Surrogate-model predictions for materials that may not exist:

Zr2SiRh4As4 (Pm) by ML-DFT (r2SCAN) => DOS(EF) 0.575 per eV per atom
Li3Ga7 (R-3m, no. 166) by ML-DFT (r2SCAN) => DOS(EF) 0.249 per eV per atom
MgHf4Co5 (P4/mmm, no. 123) by ML-DFT (r2SCAN) => DOS(EF) 0.361 per eV per atom
Ta2FePt2 (C2/m, no. 12) by ML-DFT (r2SCAN) => DOS(EF) 0.647 per eV per atom
Ba5Sn2N (I4/mcm, no. 140) by ML-DFT (r2SCAN) => DOS(EF) 0.073 per eV per atom
Ba3SrFe5HgO15 (Cmmm, no. 65) by ML-r²SCAN+U => DOS(EF) 0.129 per eV per atom
CaPd2Zn10 (Fmmm, no. 69) by ML-DFT (r2SCAN) => DOS(EF) 0.364 per eV per atom
TiCo6Zn5 (C2/c, no. 15) by ML-DFT (r2SCAN) => DOS(EF) 0.506 per eV per atom